# Neural-network predictions for real and hypothetical materials

We ran ML-r²SCAN on amorphous Si52Sc34La14 oxide (remark: a learned potential made the glass) and found that its estimated gap with tail states is 4.4 eV.

When glassy As17Ga14Ge11S31Se27 is calculated with ML-r2SCAN+D3 (remark: a learned potential made the glass), the estimated gap without tail states is 1.8 eV.

We ran ML-HSE on glassy Si0.46Ta0.43Sc0.11O2.16 (remark: a learned potential made the glass) and found that its estimated gap with tail states is 5.0 eV.

We ran ML-HSE on amorphous As62Sr38 oxynitride with 20% N (remark: a learned potential made the glass) and found that its estimated gap with tail states is 3.7 eV.

When glassy GaYOxNy (Ga:Y = 73:27, O:N = 72:28) is calculated with ML-HSE (remark: a learned potential made the glass), the estimated gap with tail states is 3.4 eV.

When glassy Ga23S31Se43Si3 is calculated with ML-r2SCAN+D3 (remark: a learned potential made the glass), the estimated gap without tail states is 1.6 eV.

When glassy Ge12S88 is calculated with ML-r2SCAN+D3 (remark: a learned potential made the glass), the estimated gap without tail states is 2.5 eV.

When amorphous Sb81Ta19 oxide is calculated with ML-r²SCAN (remark: a learned potential made the glass), the estimated gap with tail states is 2.6 eV.